Estimates from a network trained on simulations (not first-principles results):

Ag3Cu3P2Te8 [P1] / ML-r²SCAN / low-frequency dielectric constant: 16.2
LiPO3NH3 [P63] / ML-r²SCAN / low-frequency dielectric constant: 5.21
tetragonal ordered In₀.₅Al₀.₅BO₃ [I4/mmm] / ML-r2SCAN+U and HSE06 / low-frequency dielectric constant: 9.1
trigonal B1 Gd1 O5 Si1 [P3₁] / ML-r²SCAN / low-frequency dielectric constant: 10.7
BaZn2NiP2Pt3O15 [Pm] / ML-r2SCAN+U and HSE06 / low-frequency dielectric constant: 9.7
monoclinic Br4 Rb2 Zn1 [P2₁/c] / ML-r2SCAN+U+rVV10 and HSE06 / low-frequency dielectric constant: 6.04
triclinic Al1 Co5 O8 [P1̄] / ML-r2SCAN and HSE06 / low-frequency dielectric constant: 9.8
rhombohedral Cr2 O8 Sr1 Tl2 [R3̄m] / ML-r²SCAN / low-frequency dielectric constant: 21.0
tetragonal As2 Be1 Sn1 [I4̄2d] / ML-r2SCANh / low-frequency dielectric constant: 12.4
monoclinic O2 Sb2 Te3 Zn2 [Cc] / ML-r²SCAN / low-frequency dielectric constant: 46.0
orthorhombic NaSi₂O₄(OH)·H₂O [Fdd2] / ML-r²SCAN / low-frequency dielectric constant: 5.14
LaYCo6O12 [P2/c] / ML-r2SCAN+U, with HSE06's ε∞ / low-frequency dielectric constant: 14.6
Tl2FeSbF11 [R3m] / ML-r²SCAN / low-frequency dielectric constant: 10.8
CsCaSiSnTe4 [P1] / ML-r²SCAN / low-frequency dielectric constant: 15.3
Ba16Am7Mg3Sn7O47 [P21] / ML-r2SCAN and HSE06 / low-frequency dielectric constant: 20.6
rhombohedral F6 Sc1 Tl1 [R3̄] / ML-r2SCAN+U and HSE06 / low-frequency dielectric constant: 8.1